Surrogate-model predictions

Within estimated r2SCAN, substitutional Hf on the B sublattice diffusing with a B vacancy, q = -2 in BAs [F-43m] (zinc-blende) is found to have a migration barrier of 3.83 eV.

A complex of beryllium replacing an aluminum atom and strontium replacing an aluminum atom in α-Al2O3 [R-3c] was studied in surrogate HSE06 (remark: shallow levels aren't counted), where its energy of the +2/+1 transition above the valence band top equals 0.39 eV.

A complex of a vacant N site and the V_N defect at nearest-neighbour separation in hexagonal GaN was studied in ML-HSE06, where its binding energy for all-neutral constituents equals 1.07 eV.

Within ML-estimated HSE06, S on the O site paired with a K interstitial in monoclinic HfO2 [P21/c] (remark: shallow levels aren't counted) is found to have a transition level above valence band (+1/0) of 5.34 eV.